{"formula": "C10H14Br4CoN4", "sg": "C2/c", "case": "neutral V_{C}, carbon-rich environment", "xc": "ML-r²SCAN+rVV10", "change of net moment [μB]": -0.02}
{"formula": "Ba5Si8O21", "sg": "C2/c", "case": "neutral V_{O}, oxygen-rich environment", "xc": "ML-r²SCAN", "change of net moment [μB]": 0.00}
{"formula": "Sc6Zn13Ir6Ru3", "sg": "P-3m1", "case": "neutral Ru vacancy, Ru-rich", "xc": "ML-r²SCAN", "change of net moment [μB]": -0.01}
{"formula": "Pb8Zr7SnO24", "sg": "Pm-3m", "case": "neutral V_{Sn}, tin-rich environment", "xc": "ML-r²SCAN", "change of net moment [μB]": 0.81}
{"formula": "Ba2NbWO6", "sg": "Fm-3m", "case": "neutral V_{Nb}, niobium-rich environment", "xc": "ML-r²SCAN+U", "change of net moment [μB]": 0.93}
{"formula": "Ca2V2O7", "sg": "P2_1", "case": "neutral Vac_{V}, vanadium-rich environment", "xc": "ML-r²SCAN", "change of net moment [μB]": 0.96}
{"formula": "CaGe4Zn8", "sg": "I4/mmm", "case": "neutral V_{Ge}, germanium-rich environment", "xc": "ML-r²SCAN", "change of net moment [μB]": 0.00}
{"formula": "NiGa2", "sg": "P2/m", "case": "neutral V_{Ni}, nickel-rich environment", "xc": "ML-r²SCAN", "change of net moment [μB]": 0.00}
{"formula": "C8H11N9O5", "sg": "P21/m", "case": "neutral N vacancy, N-rich", "xc": "ML-r²SCAN+rVV10", "change of net moment [μB]": 1.08}
{"formula": "WC-type RuC", "case": "neutral V_{Ru}, ruthenium-rich environment", "xc": "ML-r²SCAN", "change of net moment [μB]": 0.00}
{"formula": "InSbSe3", "sg": "Pnma", "case": "neutral V_{In}, indium-rich environment", "xc": "ML-r²SCAN+rVV10", "change of net moment [μB]": 0.97}
{"formula": "TlW2O6", "sg": "Cmmm", "case": "neutral V_{W}, tungsten-rich environment", "xc": "ML-r²SCAN", "change of net moment [μB]": -0.32}
{"formula": "TiCu2Cd", "sg": "P4/nmm", "case": "neutral V_{Ti}, titanium-rich environment", "xc": "ML-r²SCAN", "change of net moment [μB]": 0.44}
{"formula": "FeCr", "sg": "Pnma", "case": "neutral V_{Fe}, iron-rich environment", "xc": "ML-r²SCAN", "change of net moment [μB]": -0.06}
{"formula": "RbSi3TaO9", "sg": "P-6c2", "case": "neutral V_{O}, oxygen-rich environment", "xc": "ML-r²SCAN", "change of net moment [μB]": 0.00}
{"formula": "Sr2NiO4", "sg": "Pbam", "case": "neutral V_{Sr}, strontium-rich environment", "xc": "ML-r²SCAN", "change of net moment [μB]": 0.02}
{"formula": "VFe4Ag5", "sg": "P4/mmm", "case": "neutral Vac_{Ag}, silver-rich environment", "xc": "ML-r²SCAN", "change of net moment [μB]": 0.20}
{"formula": "CrSb", "sg": "R-3m", "case": "neutral V_{Cr}, chromium-rich environment", "xc": "ML-r²SCAN+rVV10", "change of net moment [μB]": 2.92}
{"formula": "SrCo2(AsO4)2", "sg": "R-3", "case": "neutral Co vacancy, Co-rich", "xc": "ML-r²SCAN+U", "change of net moment [μB]": 1.84}
{"formula": "RaV2O6", "sg": "C222", "case": "neutral Vac_{V}, vanadium-rich environment", "xc": "ML-r²SCAN", "change of net moment [μB]": 0.98}
{"formula": "Sr4Bi2Se", "sg": "Pbam", "case": "neutral V_{Sr}, strontium-rich environment", "xc": "ML-r²SCAN+rVV10", "change of net moment [μB]": 0.00}
{"formula": "Sr11Mg2Ge10", "sg": "C2/m", "case": "neutral V_{Mg}, magnesium-rich environment", "xc": "ML-r²SCAN", "change of net moment [μB]": 0.00}
{"formula": "La6WO12", "sg": "R-3", "case": "neutral V_{O}, oxygen-rich environment", "xc": "ML-r²SCAN", "change of net moment [μB]": 0.00}
{"formula": "Y2Cr4Si5", "sg": "Ibam", "case": "neutral Si vacancy, Si-rich", "xc": "ML-r²SCAN", "change of net moment [μB]": 0.77}